Values estimated by a neural network for materials that may not exist (not simulated directly).

Within ML-r2SCAN+U, In10Ga3Cu9Mo2O28 [P-1] is found to have a mean electron mass of 0.44 m_e.

NdBN3H3 [P63/m] was studied in ML-r²SCAN, where its mean electron mass equals 0.58 m_e.

MgMnSeS [R3m] was studied in ML-r²SCAN, where its mean electron mass equals 2.02 m_e.

Within ML-r2SCAN+rVV10, LiMgZnAlTe4 [I-4] is found to have a mean electron mass of 0.35 m_e.

Within ML-r²SCAN, RbVO4 [I41/a] is found to have a mean electron mass of 6.5 m_e.

Cs3SrLiPu3Cl24 [P1] was studied in ML-r2SCAN+rVV10, where its mean electron mass equals 29 m_e.

Cs5P5Se12 [P63/mcm] was studied in ML-r2SCAN+rVV10, where its mean electron mass equals 1.30 m_e.

Si3Sn7O20 [Cmmm] (carriers: electrons) was studied in ML-HSE06 with spin-orbit coupling where it matters, over all directions, where its mean electron mass equals 0.32 m_e.

C4H14Cl2N2O [I-4] was studied in ML-r2SCAN+rVV10, where its mean electron mass equals 0.99 m_e.

Within ML-r2SCAN+U, MgCuMn2F8 [Cmmm] is found to have a mean electron mass of 8.0 m_e.

Within ML-r2SCAN+rVV10, Tl2CdI2F2 [I4/mmm] is found to have a mean electron mass of 0.40 m_e.

NiAl2HfO6 [Immm] was studied in ML-r2SCAN+U+rVV10, where its mean electron mass equals 4.1 m_e.

Within ML-r²SCAN, CuBe14CdO16 [Pmmm] is found to have a mean electron mass of 5.3 m_e.

Rb4KAt5 [Immm] was studied in ML-r2SCAN+rVV10, where its mean electron mass equals 0.29 m_e.

Bi2Te2Se [R-3m] was studied in ML-r²SCAN, where its mean electron mass equals 0.130 m_e.

RbSnNiCl6 [Imm2] was studied in ML-r2SCAN+U+rVV10, where its mean electron mass equals 5.3 m_e.

Within ML-r²SCAN, PbCH5OBr3 [Pm] is found to have a mean electron mass of 0.38 m_e.

Bi2NiO6 [P-31m] was studied in ML-r2SCAN+U, where its mean electron mass equals 0.229 m_e.

BaTl2In2SnGeTe8 [I-42m] was studied in ML-r2SCAN+rVV10, where its mean electron mass equals 0.35 m_e.

Nd7S6Cl9 [P2/c] was studied in ML-r2SCAN+rVV10, where its mean electron mass equals 1.98 m_e.

FrNbF6 [R-3] was studied in ML-r²SCAN, where its mean electron mass equals 33 m_e.

Mg3Zn(O2)4 [R-3] was studied in ML-r²SCAN, where its mean electron mass equals 2.8 m_e.

C4H6RaClN2O4P [P-1] was studied in ML-r2SCAN+rVV10, where its mean electron mass equals 8.0 m_e.

TlAgSrF4 [P21/m] was studied in ML-r2SCAN+rVV10, where its mean electron mass equals 0.82 m_e.